Properties predicted by machine learning for known or invented materials (not first-principles results).

Calculations on the MgS(100)/InGaAs2(100) [zincblende (110)] heterojunction, coincidence cell 2 with ML-r2SCAN+rVV10 with HSE06 band edges yield a valence-band offset (MgS minus InGaAs2) of -1.54 eV.
Calculations on AgPdZnSn (space group Pmmm) with ML-r²SCAN yield a ΔEf of -0.16 eV atom⁻¹.
Calculations on CdAlSbSe (space group P21/c, No. 14) with ML-HSEsol yield an εs of 10.5.
With ML-r²SCAN, we obtain for SrZnV2O7 (space group P21/c, No. 14) a hole eff. mass of 7.3 m_0.
Calculations on an a-Al0.8Y0.2O1.5/Ga2AsSb stack with ML-r2SCAN with hybrid band edges (remark: a learned potential made the glass; this method failed a lab check) yield a ΔEc (Al0.8Y0.2O1.5 relative to Ga2AsSb) of 2.59 eV.
Calculations on a (110) slab of BaLaCuSe3 (space group Pn-3m, No. 224) with an ML model of the study of adsorption in HSE06 (starting from r2SCAN+rVV10's structures) yield a DFT-HSE06 adsorption energy of atomic oxygen of 1.13 eV.
With ML-HSE06+SOC, we obtain for GaSb/MgSe0.875Te0.125 on GaSb(110) (remark: this method failed a lab check) a conduction-band offset (MgSe0.875Te0.125 minus GaSb) of 0.18 eV.
Calculations on RaMo2S4(PS4)2 (space group P21/c, No. 14) with ML-r²SCAN (remark: without LO-TO splitting) yield a highest optical phonon frequency at Γ of 623 cm⁻¹.
Calculations on Ga5C3N (space group P63/mmc) with ML-HSE06 yield a predicted E_gap of 1.48 eV.
With ML-r2SCAN with HSE06 band edges, we obtain for a Pt2Ge/ZnSe(001) stack (remark: this method failed a lab check) a Schottky barrier Φn of 1.20 eV.
Calculations on CePaAsN2 (space group I4mm, No. 107) with ML-r2SCAN, quasi-harmonic to first order yield an average linear CTE at 300 K (r2SCAN) of 8.9 ppm/°C.
Calculations on a (01-12) slab of Hf5Pb2B8 (space group R-3m, No. 166) with ML-r²SCAN yield a surface energy of 1.86 J m-2.
Calculations on Pbcm PbO(100) on Fd-3m ZnAl2O4(100), fit 2 with ML-r2SCAN+rVV10 with HSE06 band edges yield a valence-band offset (PbO minus ZnAl2O4) of 2.98 eV.
Calculations on the interface of InxGa1−xN (x = 0.25) with In0.3125Al0.1875Ga0.5N, pseudomorphic on GaN(0001) with ML-HSE06+SOC (remark: this method failed a lab check) yield a conduction-band offset (In0.3125Al0.1875Ga0.5N minus In0.25Ga0.75N) of 0.06 eV.
With ML-HSE06, we obtain for Al at the Ge position in GeS2 (space group I41/acd, No. 142) (remark: further charges may be stable) an acceptor ionization energy (0/−) of 0.67 eV.
Calculations on La3YInGa3Te12 (space group I4mm) with ML-r2SCAN+rVV10 yield an elastic shear modulus of 18.6 GPa.